Estimated by a model fitted to DFT

compound, functional, remark, work of separation [J/m²]
zinc-blende AlSb(110) on a zircon-type CaCrO₄(100) substrate, ML-r2SCAN+rVV10, -, 0.9
bcc Nb(100) on a fluorite CaF₂(111) substrate, ML-r2SCAN+rVV10, this method failed a lab check: work of separation, 0.9
P-3m1 MgCl2(0001) on R-3 CrI3(0001), ML-r2SCAN+rVV10, -, 0.2
tetragonal PdHg(110) on a tetragonal Ti₂N(111) substrate, ML-r2SCAN+rVV10, -, 3
rhombohedral RbSmS₂(101̄4) on a tetragonal FeGa₃(101) substrate, ML-r2SCAN+rVV10, -, 1
cubic Sr₃SnO(100) on a tetragonal Ca₄Sb₂O(001) substrate, ML-r2SCAN+rVV10, this method failed a lab check: work of separation, 0.7
tetragonal Pt₃Ge(101) on a hexagonal MoN(112̄0) substrate, ML-r2SCAN+rVV10, -, 3.3
cubic LaZn(111) on a hexagonal La₁₀Si₈O₃(101̄0) substrate, ML-r2SCAN+rVV10, -, 1.9